Crystal, Symmetry, Method, Remark, Result
InRbTe2, "I-42d, tetragonal", ML-r2SCANh, -, εs 9.4
K12Rb2Se7, "R-3, rhombohedral", ML-r²SCAN, -, conduction-band effective mass 0.33 mₑ
Ca2Zn3P42Ru, "I-42m, tetragonal", ML-r²SCAN, -, εs 13.6
crystalline Co3TaN4 on amorphous HfO2, -, ML-r²SCAN, a learned potential made the glass; this method failed a lab check, effective work function (EWF) 4.14 eV